Learned estimates of DFT results for possibly hypothetical materials (not first-principles results):

Q: What does ML-r2SCAN with HSE06's shift give for GeAsSbS glass (atomic ratio Ge:As:Sb:S = 12:11:18:59) (remark: a learned potential made the glass; this method failed a lab check)?
A: The estimated optical band gap (Tauc) is 2.0 eV.

Q: What does ML-r2SCAN with HSE06's shift give for Sn17.1Zn16.3In6.4O60.2 glass (remark: a learned potential made the glass; this method failed a lab check)?
A: The estimated optical band gap (Tauc) is 2.1 eV.